According to ML-r2SCAN+D3, Al–S glass (12 at.% Al and 88 at.% S) (remark: a learned potential made the glass) has a formation energy of -0.21 eV/atom.
According to ML-DFT (r2SCAN), amorphous Si67Y33 oxide (remark: a learned potential made the glass) has a formation energy of -3.20 eV/atom.
At the ML-DFT (r2SCAN) level, Si0.47Al0.27Ta0.2Ti0.06Ox glass (remark: a learned potential made the glass) shows a formation energy of -2.97 eV/atom.
At the ML-r2SCAN+D3 level, amorphous Ge7Si26Se67 (remark: a learned potential made the glass) shows a formation energy of -0.32 eV/atom.